Compound, Space group, Functional, Result
Ag1 In1 La1 Y1, No. 216, ML-r²SCAN, solar absorptance of an opaque sample 45.6 %
HgZn2S3, Cc, ML-r²SCAN, maximum shear piezoelectric response d_shear 8.3 pC/N
Cu1 O6 P2, No. 31, ML-r²SCAN, vib. free energy (200 K) 87.4 meV atom⁻¹
C1 Cu1 Hf2 In1, No. 123, ML-r²SCAN, absorption cross section per unit volume of a small sphere in water from 400 to 700 nm 10.9 μm²/μm³